At the ML-r²SCAN+rVV10 level, CsAlAsF in R3m shows a me* in the ab plane of 0.242 m_0.

According to ML-r2SCAN, AgCo in P-1 has a L* (CIELAB colour) of 83.6.

At the ML-r2SCAN level, WMnGaC in Pm shows a mean imaginary part of the interband dielectric function from 800 to 2500 nm of 31.3.

At the ML-r2SCAN level, Ba3GeO in Pnma shows a hole effective mass along the c axis of 0.51 m_0.